Values estimated by a neural network for known or invented materials (not first-principles results).

| Compound | Theory | Remark | Energy of formation from the elements [eV atom⁻¹] |
|---|---|---|---|
| a-Sc76H24 (ρ = 2.414 g/cm³) | ML-r²SCAN+rVV10 | a learned potential made the glass | -0.1 |
| amorphous 55ZnO·27MgO·18ZrO2 | ML-r²SCAN+rVV10 | a learned potential made the glass | -2.4 |
| amorphous 50.3HfO2·47.2SnO2·2.6In2O3 | ML-r²SCAN+rVV10 | a learned potential made the glass | -2.7 |
| a-Zn37Se25S38 | ML-r²SCAN+rVV10 | a learned potential made the glass | -0.6 |
| amorphous P54Ti36Hf10 oxide | ML-r²SCAN+rVV10 | a learned potential made the glass | -2.8 |
| a-Sb20Te55Se25 | ML-r²SCAN+rVV10 | a learned potential made the glass | 0.0 |
| Co71Al18Hf7B4 metallic glass | ML-r2SCAN meta-GGA | a learned potential made the glass | -0.1 |
| amorphous Ta97Al3 oxide | ML-r²SCAN+rVV10 | a learned potential made the glass | -3.0 |
| a-Ta35P11Se23S31 | ML-r²SCAN+rVV10 | a learned potential made the glass | -0.8 |
| a-Zr0.39Si0.34Sc0.27O0.746N0.746 | ML-r²SCAN+rVV10 | a learned potential made the glass | -2.5 |
| Fe74Ta8Si11B7 metallic glass | ML-r2SCAN meta-GGA | a learned potential made the glass | 0.0 |
| amorphous Bi56W44 oxide | ML-r²SCAN+rVV10 | a learned potential made the glass | -1.9 |
| amorphous 31.8Ga2O3·40.5ZrO2·24.3TiO2·3.4B2O3 | ML-r²SCAN+rVV10 | a learned potential made the glass | -2.8 |
| amorphous Sn42In32La26 oxide | ML-r²SCAN+rVV10 | a learned potential made the glass | -2.3 |
| amorphous 48.8SiO2·19Al2O3·19WO3·13.1SrO | ML-r²SCAN+rVV10 | a learned potential made the glass | -2.9 |
| a-Co31Ti9B60 | ML-r2SCAN meta-GGA | a learned potential made the glass | -0.2 |